Approximate values: calculated results with some random noise added.

Approximate DFT (r2SCAN) highest solute-jump saddle-point energy Esp for Ta migration by the vacancy mechanism in NiSi2 (Fm-3m, fluorite-type, on Ni's site, paired with a vacancy of Ni) (remark: In r2SCAN the search met a form with two or more host atoms on other elements' sites, 1.7 eV under the path's top): about 2.6 eV.
The approximate DFT (r2SCAN) prediction for the highest solute-jump saddle-point energy Esp of the Al–vacancy pair moving on the Rh sublattice in fcc rhodium (Fm-3m) is about 0.6 eV.
With the approximate hybrid DFT (HSE06) functional, the highest solute-jump saddle-point energy Esp for the Sc–vacancy pair moving on the Ga sublattice in β-gallium oxide (C2/m, -3 charge state) (remark: r2SCAN's barrier changed by -0.47 eV from the smaller supercell to the larger, so it may not be converged in the cell's size) works out to 1.8 eV.
Using approximate hybrid DFT (HSE06), we find that the highest solute-jump saddle-point energy Esp for the Hf–vacancy pair moving on the Ga sublattice in zinc blende gallium arsenide (F-43m, -2 charge state) is 0.42 eV.
For the Sb–vacancy pair moving on the As sublattice in zinc blende aluminum arsenide (F-43m, -1 charge state), we find the approximate hybrid DFT (HSE06) highest solute-jump saddle-point energy Esp to be about 2.21 eV.
The highest solute-jump saddle-point energy Esp for the In–vacancy pair moving on the Ta sublattice in rock salt tantalum carbide (Fm-3m), according to approximate DFT (r2SCAN), is about 1.79 eV.
We report the approximate DFT (r2SCAN) highest solute-jump saddle-point energy Esp for the Sn–vacancy pair moving on the Si sublattice in 4H-silicon carbide (P6_3mc, neutral, unpaired electrons: 2) as about 4.62 eV.
System: the Ca–vacancy pair moving on the Al sublattice in corundum alumina (R-3c, -4 charge state) (remark: 2 of the search's elastic bands or relaxations gave no result, which could hide a lower path; The guest and the vacancy have formal charges of one sign, so they may repel, and be kept together only by the definition); functional: approximate hybrid DFT (HSE06); highest solute-jump saddle-point energy Esp: about 2.4 eV.
If you need the highest solute-jump saddle-point energy Esp for the Sn–vacancy pair moving on the Zr sublattice in monoclinic zirconia (P2_1/c, -4 charge state), approximate hybrid DFT (HSE06) gives 2.24 eV.
The approximate hybrid DFT (HSE06) prediction for the highest solute-jump saddle-point energy Esp of the Ti–vacancy pair moving on the In sublattice in bixbyite indium oxide (Ia-3, -2 charge state) (remark: The lowest form's or the saddle's largest moves, in the smaller cell and then in HSE06, add up to over 0.8 Å, so HSE06's value is less sure) is 2.5 eV.
In approximate hybrid DFT (HSE06), the highest solute-jump saddle-point energy Esp associated with the Sc–vacancy pair moving on the Hf sublattice in polar orthorhombic hafnium oxide (Pca2_1, -5 charge state) (remark: The guest and the vacancy have formal charges of one sign, so they may repel, and be kept together only by the definition; The r2SCAN search in 96 sites also met a path whose top is at only about 2.2 eV) is 1.6 eV.
Result for the S–vacancy pair moving on the O sublattice in hexagonal lanthanum oxide (P-3m1, neutral) (remark: At the highest saddle the closed shell isn't the lowest electronic state; In r2SCAN a state with 2 unpaired electrons is lower at the lowest form or the saddle, and no path was calculated in it), approximate DFT (r2SCAN) level, highest solute-jump saddle-point energy Esp: 2.9 eV.
